Estimated by a model fitted to DFT

Formula & Functional & Remark & Result \\
\hline
Pnma Ni2Si(100) on Fm-3m YH2(110) & ML-predicted r2SCAN+rVV10 & - & work of interfacial separation 2.71 J m⁻² \\
Ru(10-10) [P6$_{3}$/mmc]/Ba$_{3}$P$_{2}$O$_{8}$(01-15) [R-3m] interface & ML-predicted r2SCAN+rVV10 & this method failed a lab check: work of separation & work of interfacial separation 1.18 J m⁻² \\
W(111) [Im-3m]/GeSe(001) [Pnma] interface & ML-predicted r2SCAN+rVV10 & this method failed a lab check: work of separation & work of interfacial separation 2.63 J m⁻² \\
Ni(100) [Fm-3m]/YSi$_{2}$(001) [I4$_{1}$/amd] interface & ML-predicted r2SCAN+rVV10 & - & work of interfacial separation 4.16 J m⁻² \\
Y$_{2}$C(0001) [R-3m]/KHgF$_{3}$(100) [Pm-3m] interface & ML-predicted r2SCAN+rVV10 & this method failed a lab check: work of separation & work of interfacial separation 5.91 J m⁻² \\
ZnO(10-10) [P6$_{3}$mc]/InGaO$_{3}$(10-12) [P6$_{3}$/mmc] interface & ML-predicted r2SCAN+rVV10 & - & work of interfacial separation 1.23 J m⁻² \\
Mg(10-10) [P6$_{3}$/mmc]/Zr$_{5}$Si$_{3}$(0001) [P6$_{3}$/mcm] interface & ML-predicted r2SCAN+rVV10 & - & work of interfacial separation 2.04 J m⁻² \\
Fe(100) [Im-3m]/ScPd$_{3}$(100) [Pm-3m] interface & ML-predicted r2SCAN+rVV10 & - & work of interfacial separation 4.06 J m⁻² \\
LaTe(100) [Fm-3m]/Po(100) [Pm-3m] interface & ML-predicted r2SCAN+rVV10 & - & work of interfacial separation 1.51 J m⁻² \\
TiSi$_{2}$(010) [Fddd]/Sr(0001) [P6$_{3}$/mmc] interface & ML-predicted r2SCAN+rVV10 & - & work of interfacial separation 1.86 J m⁻² \\
Al$_{2}$O$_{3}$(100) [C2/m]/NiPS$_{3}$(001) [C2/m] interface & ML-predicted r2SCAN+rVV10 & - & work of interfacial separation 0.36 J m⁻² \\
Pm-3m YZn(110) on I-42d SiO2(100) & ML-predicted r2SCAN+rVV10 & this method failed a lab check: work of separation & work of interfacial separation 2.81 J m⁻² \\
LaRu$_{2}$(111) [Fd-3m]/NbIr$_{3}$(100) [Pm-3m] interface & ML-predicted r2SCAN+rVV10 & - & work of interfacial separation 3.7 J m⁻² \\
P-6m2 ZrTe(10-11) on Cmcm ScSi(010) & ML-predicted r2SCAN+rVV10 & - & work of interfacial separation 2.13 J m⁻² \\
CaBr$_{2}$(010) [Pnnm]/BaMg$_{2}$P$_{2}$(10-11) [P-3m1] interface & ML-predicted r2SCAN+rVV10 & - & work of interfacial separation 0.33 J m⁻² \\
IrSi(011) [Pnma]/Zr$_{3}$Ge(100) [P4$_{2}$/n] interface & ML-predicted r2SCAN+rVV10 & - & work of interfacial separation 4.31 J m⁻² \\
In(101) bonded to BN(0001) (layered boron nitride structure) & ML-predicted r2SCAN+rVV10 & this method failed its lab check & work of separation (WoS) 0.27 J m⁻² \\
BaAg$_{2}$(112) [Imma]/V$_{3}$B$_{4}$(001) [Immm] interface & ML-predicted r2SCAN+rVV10 & - & work of interfacial separation 2.23 J m⁻² \\
R-3m Sb(0001) on Fm-3m CaF2(111) & ML-predicted r2SCAN+rVV10 & this method failed a lab check: work of separation & work of interfacial separation 0.23 J m⁻² \\
SrNb$_{4}$O$_{6}$(001) [P4/mmm]/Zr$_{2}$Si(001) [I4/mcm] interface & ML-predicted r2SCAN+rVV10 & - & work of interfacial separation 2.65 J m⁻² \\
Fm-3m NaCl(110) on I-42d ZnSnP2(100) & ML-predicted r2SCAN+rVV10 & - & work of interfacial separation 0.34 J m⁻² \\
Pm-3m LiTl(110) on Pm-3m TmAu(111) & ML-predicted r2SCAN+rVV10 & - & work of interfacial separation 1.6 J m⁻² \\
F-43m NiMnSb(100) on Fm-3m KCl(100) & ML-predicted r2SCAN+rVV10 & this method failed a lab check: work of separation & work of interfacial separation 0.46 J m⁻² \\
BaMoO$_{3}$(100) [Pm-3m]/NdGa$_{2}$(10-12) [P6/mmm] interface & ML-predicted r2SCAN+rVV10 & - & work of interfacial separation 2.46 J m⁻² \\
TmAu(110) [Pm-3m]/GeTe(100) [Fm-3m] interface & ML-predicted r2SCAN+rVV10 & this method failed a lab check: work of separation & work of interfacial separation 1.69 J m⁻² \\
Cmcm YSi(001) on Pm-3m TiRe(110) & ML-predicted r2SCAN+rVV10 & - & work of interfacial separation 3.18 J m⁻² \\
NiBr$_{2}$(0001) [R-3m]/Ag$_{2}$GeS$_{3}$(100) [Cmc2$_{1}$] interface & ML-predicted r2SCAN+rVV10 & - & work of interfacial separation 0.26 J m⁻² \\
PtCoO$_{2}$(01-12) [R-3m]/Rh(111) [Fm-3m] interface & ML-predicted r2SCAN+rVV10 & - & work of interfacial separation 2.93 J m⁻² \\
Na(110) [Im-3m]/NbAs(101) [I4$_{1}$md] interface & ML-predicted r2SCAN+rVV10 & - & work of interfacial separation 1.53 J m⁻² \\
TiAlN$_{2}$(001) [P4/mmm] [rock salt (100)]/Ti$_{2}$Se(100) [Pnnm] interface & ML-predicted r2SCAN+rVV10 & - & work of interfacial separation 2.21 J m⁻² \\
Fd-3m LaRh2(100) on P63/mmc Mg(10-10) & ML-predicted r2SCAN+rVV10 & - & work of interfacial separation 2.45 J m⁻² \\
Fm-3m Na2Se(110) on Fm-3m Rb2PtCl6(110) & ML-predicted r2SCAN+rVV10 & - & work of interfacial separation 0.32 J m⁻² \\